# A fitted model's guesses for real and hypothetical materials

[ML-r2SCAN] SnZn₂SiP₄ in I4̄, neutral missing Zn atom (v_{Zn}), Zn-rich limit: E_f (unrelaxed) = 3.72 eV
[ML-r2SCAN+rVV10] MgCuAs₂ in C2/m, neutral missing Cu atom (v_{Cu}), Cu-rich limit: E_f (unrelaxed) = 0.82 eV
[ML-r2SCAN] Ag₂Sc₂O₅ in C2/m, neutral missing Sc atom (v_{Sc}), Sc-rich limit: E_f (unrelaxed) = 14.1 eV
[ML-r2SCAN+rVV10] Ag₄CaBaO₄ in P4mm, neutral missing Ag atom (v_{Ag}), Ag-rich limit: E_f (unrelaxed) = 1.18 eV
[ML-r2SCAN] LuInO3 in C2/c, neutral Lu vacancy, Lu-rich: E_f (unrelaxed) = 16.0 eV
[ML-r2SCAN] SnCrNi₂ in Fm3̄m, neutral missing Cr atom (v_{Cr}), Cr-rich limit: E_f (unrelaxed) = 0.91 eV
[ML-r2SCAN] Au₅Nb₄ in I4/m, neutral missing Nb atom (v_{Nb}), Nb-rich limit: E_f (unrelaxed) = 1.97 eV
[ML-r2SCAN+rVV10] YAl4As5 in Imm2, neutral Al vacancy, Al-rich: E_f (unrelaxed) = 4.22 eV